Estimates for ideal, clean interfaces

Crystal; Theory; Remark; Work per unit area to separate the interface into two free surfaces [J/m²]
cubic YMg (100)/monoclinic scandium disilicate (110) stack; estimated r²SCAN+rVV10; this method failed a lab check: work of separation; 1.4
B2 TbMg (100)/rhombohedral La2GeI2 (0001) stack; estimated r²SCAN+rVV10; this method failed a lab check: work of separation; 0.9